| Crystal | Symmetry | System | Theory | Result |
|---|---|---|---|---|
| SmYbSe3 | Cmcm | (221) surface | ML-RPBE | adsorption energy of H by RPBE -0.08 eV |
| Mg5Zr6 | Ibam, no. 72 | (0 1 0) surface plane | ML-RPBE | adsorption energy of H by RPBE -0.86 eV |
| Mn4InFe3 | P-43m | (210) surface | ML-RPBE | adsorption energy of O by RPBE -1.10 eV |
| Al4ErMo2 | I4/mmm, no. 139 | (1 1 4) surface plane | ML-r2SCAN meta-GGA | adsorption energy of NH3 by r2SCAN -1.19 eV |